# Neural-network predictions

Within ML-r2SCAN, hexagonal Sc₆RuBi₂ (P6̄2m) is found to have an estimated energy gap of 0.00 eV.
Within ML-r2SCAN+rVV10, CuS₂ (100) [Pa3̄] on top of La₂O₃ (0001) [P3̄m1] (remark: this method failed a lab check) is found to have a work of separation per unit area of 0.54 J/m^2.
VRh on AlN(000-1) was studied in ML-r2SCAN with HSE06 band edges (remark: this method failed a lab check), where its n-type Schottky barrier equals 2.10 eV.
Within ML-r2SCAN+rVV10, ZnCd4Te5 (R3m) (temperature: 300) is found to have an isotopically pure average lattice thermal conductivity at room temperature (r2SCAN, BTE) of 3.8 W/(m·K).
Within ML-r2SCAN, a (101̄0)-oriented hexagonal NaMgAs surface (P6₃/mmc) is found to have a surface formation energy of 0.56 J/m^2.
Within ML-r2SCAN+U, monoclinic AgV(NO₄)₂ (C2/m) is found to have a CBM effective mass of 2.48 m_e.
Within ML-r2SCAN+U, tetragonal Cr(BF₄)F₂ (P4̄2m) is found to have an estimated energy gap of 3.26 eV.
Dilute-limit As incorporation in cubic Ir (Fm3̄m) was studied in ML-r2SCAN, where its E_sol relative to the pure solute element equals 1.61 eV.
tetragonal Ag₈Mg₁₆Sc₇SbSe₃₂ (I4̄2m) was studied in ML-HSEsol, where its estimated energy gap equals 2.00 eV.
Within ML-HSE06 with spin–orbit coupling, the interface of Si₀.₇₈₁₂₅Ge₀.₁₂₅Sn₀.₀₉₃₇₅ with Hg₀.₁₂₅Zn₀.₆₈₇₅Cd₀.₁₈₇₅S, pseudomorphic on Si(001) (remark: this method failed a lab check) is found to have a valence band discontinuity ΔE_v (positive if higher in the first layer) of 1.50 eV.
Within ML-r2SCAN, tetragonal ScTi₁₂ (I4/mmm) is found to have an estimated energy gap of 0.00 eV.
tetragonal SrMg₂Si₂ (I4/mmm) was studied in ML-r2SCAN, where its E_form equals -0.37 eV/atom.
Within ML-r2SCAN, a (011̄1)-oriented trigonal MgZrIrGa surface (P3̄m1) is found to have a H adsorption energy (r2SCAN) of -0.73 eV.
Within ML-HSE06, amorphous Ta43Al32As25 oxide (remark: a learned potential made the glass) is found to have an estimated band gap (tail states included) of 4.77 eV.
Within ML-RPBE, the (100) surface of TiWC2 (P4/mmm) is found to have an energy of nitrogen adsorption with the revised Perdew–Burke–Ernzerhof (RPBE) functional of -0.08 eV.
Within ML-r2SCAN, TaV₂ in contact with CdSe (0001̄) is found to have a γ_int of 0.05 J/m^2.
The (112) surface of LuFe2BS (Cmcm) was studied in ML-r2SCAN, where its H adsorption energy (r2SCAN) equals -0.83 eV.
Within ML-DD-RSH-CAM with spin-orbit coupling, triclinic C₉H₁₄Br₄ (P1̄) is found to have an estimated energy gap of 6.31 eV.
A pair of Np_Ti and Ti_Np antisite defects in orthorhombic NpTi₃Se (Pnma) (charge: 0) was studied in ML-r2SCAN, where its site-exchange energy for two neighboring atoms equals 1.14 eV.
Within ML-r2SCAN, orthorhombic Y₅Zr₃ (Cmmm) is found to have a bulk modulus K of 50.2 GPa.
Within ML-r2SCAN+U, monoclinic ZnVCoS₄ (C2/c) is found to have an E_form of -0.82 eV/atom.
Within ML-r2SCAN, dilute-limit Mg incorporation in hexagonal Hf (P6₃/mmc) is found to have an E_sol relative to the pure solute element of 0.38 eV.
orthorhombic VO(PO₄) (Pnma) was studied in ML-r2SCAN, where its ion-clamped dielectric constant equals 4.02.
Within ML-HSE06, hexagonal Tb₃CuSnS₇ (P6₃) is found to have an ion-clamped dielectric constant of 6.59.
glassy (Al₀.₉B₀.₁)₂O₃ was studied in ML-r2SCAN with HSE06's shift (remark: a learned potential made the glass; this method failed a lab check), where its estimated Tauc-plot optical bandgap equals 5.72 eV.
Within ML-HSE06 with spin–orbit coupling, the interface of CdTe with Hg₀.₂₅Zn₀.₂₅Cd₀.₅Te, pseudomorphic on CdS₀.₁₈₇₅Te₀.₈₁₂₅(001) (remark: this method failed a lab check) is found to have a valence band discontinuity ΔE_v (positive if higher in the first layer) of -0.10 eV.
Within ML-r2SCAN+U, a (111̄)-oriented monoclinic Mn₂Nb₂O₇ surface (C2/m) (from the bulk band edges) is found to have an ionisation energy of 6.85 eV.
a Pd (111) [Fm3̄m]/BP (100) [F4̄3m] Schottky contact was studied in ML-r2SCAN+rVV10 with HSE06 band edges (remark: this method failed a lab check), where its n-type Schottky barrier equals 1.31 eV.
Within ML-r2SCAN+rVV10, dilute-limit Mn incorporation in rhombohedral Bi (R3̄m) is found to have an E_sol relative to the pure solute element of 1.04 eV.
Within ML-r2SCAN+rVV10 with HSE06 band edges, Pd(001) on KBr(110) (rock salt structure) is found to have an n-type Schottky barrier of 2.36 eV.
hexagonal Rb₂K₃AuP₂ (P6₃/mmc) was studied in ML-HSE06, where its estimated energy gap equals 1.09 eV.
a film of crystalline Ni₃Lu on a-HfSiO₄ was studied in ML-r2SCAN (remark: a learned potential made the glass; this method failed a lab check), where its effective gate work function φ_m,eff equals 4.13 eV.